| compound | space group | functional | vibrational free energy at 1000 K [meV/atom] |
|---|---|---|---|
| Mg1 O10 P2 V2 | C2/m | ML-r2SCAN+U | -140 |
| Co1 Ga1 Ge1 | P21/m | ML-DFT-r2SCAN | -379 |
| Gd1 O3 Tm1 | Pnma | ML-DFT-r2SCAN | -283 |
| Y3Ti35Sn7Ru | Pmmm | ML-DFT-r2SCAN | -373 |
| As3 B18 Mg1 P17 | C2 | ML-r2SCAN+rVV10 | -111 |
| Cu1 O3 Ti1 | P21/c | ML-DFT-r2SCAN | -199 |
| Bi2CuO4 | I4cm | ML-DFT-r2SCAN | -292 |
| Mg2BeO3 | Cmc21 | ML-DFT-r2SCAN | -123 |
| LaNbO4 | P2/c | ML-DFT-r2SCAN | -230 |
| B3 Ca3 Ir2 O15 Se1 | Cm | ML-DFT-r2SCAN | -166 |
| BaGaYS4 | P4/nbm | ML-r2SCAN+rVV10 | -376 |
| Ni1 Sc5 Se8 | P2/m | ML-DFT-r2SCAN | -404 |